Q: What does ML-DFT (r2SCAN) give for Ca2PdAl7 [P-4m2]?
A: The bulk modulus is 69 GPa.